orthorhombic gallium scandium oxide (Ga5Sc6O14) (Cmc21, No. 36) by ML-r2SCAN -> electron effective mass 2.3 mₑ